Surrogate-model predictions

{"compound": "GaAs (gallium arsenide)", "system": "interstitial vanadium diffusion, charge state 0", "method": "estimated r2SCAN", "migration barrier [eV]": 1.14}
{"compound": "cuprite copper(I) oxide", "system": "Taᵢ diffusion, charge state +5", "method": "surrogate HSE06", "migration barrier [eV]": 1.37}
{"compound": "BAs", "space_group": "F-43m", "system": "Cd migration by the vacancy mechanism, zinc-blende, on B's site, paired with a vacancy of B, charge +2", "method": "ML-r2SCAN", "migration barrier [eV]": 3.41}
{"compound": "rutile titanium dioxide", "system": "Inᵢ diffusion, charge state +1", "method": "surrogate HSE06", "migration barrier [eV]": 1.19}
{"compound": "corundum aluminum oxide", "system": "V_O-mediated P_O diffusion, charge state -1", "method": "ML-r2SCAN", "migration barrier [eV]": 4.84}
{"compound": "orthorhombic disilicon dinitride oxide", "system": "Mnᵢ diffusion, charge state +2", "method": "ML-r2SCAN", "migration barrier [eV]": 0.47}
{"compound": "ZnTe (zinc telluride)", "system": "Wᵢ diffusion, charge state +2", "method": "ML-r2SCAN", "migration barrier [eV]": 1.19}
{"compound": "MgO (magnesium oxide)", "system": "V_Mg-mediated Sr_Mg diffusion, charge state -2", "method": "surrogate HSE06", "migration barrier [eV]": 2.41}
{"compound": "SiC", "space_group": "P63mc", "system": "Ba migration by the vacancy mechanism, 4H, on Si's site, paired with a vacancy of Si, charge -2", "method": "ML-r2SCAN", "migration barrier [eV]": 3.84}
{"compound": "Ni (nickel)", "system": "V_Ni-mediated O_Ni diffusion", "method": "ML-estimated r2SCAN", "migration barrier [eV]": 1.11}
{"compound": "SnO", "space_group": "P4/nmm", "system": "In migration by the interstitial mechanism, tetragonal, charge +1", "method": "ML-predicted r2SCAN", "migration barrier [eV]": 0.71}
{"compound": "rock-salt tantalum carbide", "system": "V_Ta-mediated Cr_Ta diffusion", "method": "surrogate r2SCAN", "migration barrier [eV]": 4.64}
{"compound": "ordered zinc-blende Si₀.₅Ge₀.₅", "system": "Crᵢ diffusion, charge state 0", "method": "ML-r2SCAN", "migration barrier [eV]": 0.79}
{"compound": "Si", "space_group": "Fd-3m", "system": "Ta migration by the interstitial mechanism, diamond-cubic, charge +2", "method": "ML-r2SCAN", "migration barrier [eV]": 2.35}
{"compound": "rhombohedral lithium tantalate", "system": "Biᵢ diffusion, charge state +3", "method": "ML-estimated r2SCAN", "migration barrier [eV]": 2.22}
{"compound": "β-silicon nitride", "system": "Baᵢ diffusion, charge state +2", "method": "ML-estimated HSE06", "migration barrier [eV]": 0.19}
{"compound": "bixbyite yttria", "system": "Cuᵢ diffusion, charge state +2", "method": "ML-predicted r2SCAN", "migration barrier [eV]": 0.87}
{"compound": "diamond-cubic carbon", "system": "V_C-mediated Ag_C diffusion, charge state 0", "method": "ML-predicted r2SCAN", "migration barrier [eV]": 8.57}
{"compound": "GaSb (gallium antimonide)", "system": "V_Ga-mediated Re_Ga diffusion, charge state +1", "method": "surrogate r2SCAN", "migration barrier [eV]": 1.98}
{"compound": "TiN (titanium nitride)", "system": "V_Ti-mediated As_Ti diffusion", "method": "surrogate r2SCAN", "migration barrier [eV]": 3.44}
{"compound": "monoclinic zirconium dioxide", "system": "Asᵢ diffusion, charge state +1", "method": "surrogate HSE06", "migration barrier [eV]": 2.7}
{"compound": "ZnSe (zinc selenide)", "system": "V_Zn-mediated W_Zn diffusion, charge state 0", "method": "estimated r2SCAN", "migration barrier [eV]": 1.86}
{"compound": "fluorite-type nickel disilicide", "system": "V_Si-mediated Cu_Si diffusion", "method": "surrogate r2SCAN", "migration barrier [eV]": 1.76}
{"compound": "InP (indium phosphide)", "system": "interstitial vanadium diffusion, charge state +2", "method": "surrogate HSE06", "migration barrier [eV]": 1.39}
{"compound": "garnet YAG", "system": "Ruᵢ diffusion, charge state 0", "method": "ML-predicted r2SCAN", "migration barrier [eV]": 1.04}
{"compound": "Rh (rhodium metal)", "system": "vacancy-mediated vanadium diffusion on the rhodium sublattice", "method": "estimated r2SCAN", "migration barrier [eV]": 1.63}
{"compound": "Nb (niobium)", "system": "V_Nb-mediated Mg_Nb diffusion", "method": "ML-predicted r2SCAN", "migration barrier [eV]": 0.92}
{"compound": "HfO2", "space_group": "Pca21", "system": "S migration by the vacancy mechanism, polar orthorhombic, on O's site, paired with a vacancy of O, charge -2", "method": "ML-predicted r2SCAN", "migration barrier [eV]": 3.19}
{"compound": "orthorhombic nickel monosilicide", "system": "V_Ni-mediated H_Ni diffusion", "method": "surrogate r2SCAN", "migration barrier [eV]": 1.49}
{"compound": "rhombohedral yttrium oxyfluoride", "system": "V_Y-mediated Ca_Y diffusion, charge state -4", "method": "ML-estimated r2SCAN", "migration barrier [eV]": 2.88}
{"compound": "zircon-type hafnium silicate", "system": "Sᵢ diffusion, charge state 0", "method": "surrogate r2SCAN", "migration barrier [eV]": 0.55}
{"compound": "SiO2", "space_group": "P3221", "system": "Br migration by the interstitial mechanism, α-quartz, charge -1", "method": "ML-HSE06", "migration barrier [eV]": 0.25}